Learned estimates of DFT results for real and hypothetical materials (not simulated directly):

ML-r²SCAN+rVV10 predicts that triclinic BiIn3Nb3O20Sn3 (P-1, #2) has a predicted electronic band gap of 0.44 eV.